Surrogate-model predictions

* cubic Si(110)/orthorhombic Ge2ON2(110) interface: ML-r²SCAN+rVV10 work of separation W_sep 2.24 J/m^2
* Im-3m W(110) on Pnnm OsP2(010): ML-r²SCAN+rVV10 (remark: this method failed a lab check: work of separation) work of separation W_sep 4.52 J/m^2
* I4/mmm La2BiO2(101) on P-3m1 Ag2F(01-11): ML-r²SCAN+rVV10 work of separation W_sep 1.96 J/m^2
* tetragonal Sr2Nb5O9(001)/rhombohedral Cs2O(10-14) interface: ML-r²SCAN+rVV10 (remark: this method failed a lab check: work of separation) work of separation W_sep 1.83 J/m^2
* hexagonal Ru(10-10)/hexagonal TiB2(10-11) interface: ML-r²SCAN+rVV10 work of separation W_sep 5.32 J/m^2
* tetragonal HfH2(101)/tetragonal SrMoO4(112) interface: ML-r²SCAN+rVV10 (remark: this method failed a lab check: work of separation) work of separation W_sep 1.13 J/m^2
* cubic Fe(110)/monoclinic Pt3Si(11-1) interface: ML-r²SCAN+rVV10 work of separation W_sep 4.3 J/m^2
* Ce(001) bonded to B-terminated ReB2(0001): ML-r²SCAN+rVV10 (remark: this method has passed no lab check, and failed one on pairs that react) work of separation W_sep 3.79 J/m^2